Within ML-r2SCAN, potassium hexafluoroarsenate(V) (Fm-3m) is found to have an electron effective mass m* of 0.99 mₑ.
Within ML-r2SCAN+rVV10, boron fluoride oxide (P3m1) is found to have an electron effective mass m* of 0.63 mₑ.
Gd3Sc2C5N10F5 (Cmcm) was studied in ML-r2SCAN, where its electron effective mass m* equals 5.1 mₑ.
Within ML-r2SCAN, half-Heusler HfNiSi is found to have an electron effective mass m* of 0.63 mₑ.